Machine-learning estimates, not calculations

- R-3m PtCoO2(0001) on Fm-3m BaTe(100): ML-r2SCAN+rVV10 (remark: this method failed a lab check: work of separation) interfacial work of separation 2.37 J m-2
- AlB2-type YbSi$_{2}$(10$\bar{1}$1)/orthorhombic ZrTe$_{5}$(021) interface: ML-r2SCAN+rVV10 interfacial work of separation 1.02 J m-2
- bcc Mo(100)/tetragonal NbTe$_{4}$(100) interface: ML-r2SCAN+rVV10 interfacial work of separation 2.63 J m-2
- rhombohedral Ni$_{3}$S$_{2}$(10$\bar{1}$1)/WC-type MoP(0001) interface: ML-r2SCAN+rVV10 interfacial work of separation 3.54 J m-2
- CsCl-type HoHg(100)/cubic CaO(100) interface: ML-r2SCAN+rVV10 (remark: this method failed a lab check: work of separation) interfacial work of separation 1.15 J m-2
- rutile IrO$_{2}$(110)/orthorhombic PtGeSe(100) interface: ML-r2SCAN+rVV10 (remark: this method failed a lab check: work of separation) interfacial work of separation 2.26 J m-2
- L12 CuAu$_{3}$(111)/L21 Co$_{2}$MnGe(100) interface: ML-r2SCAN+rVV10 interfacial work of separation 3.18 J m-2
- P4/mmm FePt(001) on Pnma NiGe(011): ML-r2SCAN+rVV10 interfacial work of separation 3.06 J m-2
- fcc Pt(110)/L12 Ni$_{3}$Si(110) interface: ML-r2SCAN+rVV10 interfacial work of separation 5.03 J m-2
- hexagonal Nb$_{3}$S$_{4}$(11$\bar{2}$0)/orthorhombic PdGe(101) interface: ML-r2SCAN+rVV10 interfacial work of separation 1.4 J m-2
- Bi(0001) on LaPO4(001) (monazite structure): ML-r2SCAN+rVV10 (remark: this method failed a lab check: a work of adhesion's change between two substrates) interfacial work of separation 0.33 J m-2
- fcc Cu(111)/rhombohedral NiCl$_{2}$(0001) interface: ML-r2SCAN+rVV10 (remark: this method failed a lab check: work of separation) interfacial work of separation 0.37 J m-2